crystal & space group & method & Δn at 589 nm \\
\hline
monoclinic C11H13NO3 & P21 & ML-r²SCAN shifted to the HSE06 gap+SOC & 0.182 \\
tetragonal CaCuZn2F8 & I-42m & ML-r²SCAN shifted to the HSE06 gap & 0.0228 \\
triclinic C16H12BrMnN2O3Nb & P-1 & ML-r²SCAN+rVV10 shifted to the HSE06 gap & 0.33 \\
triclinic MgNiAg16B4O16 & P-1 & ML-r²SCAN+rVV10 shifted to the HSE06 gap & 0.141 \\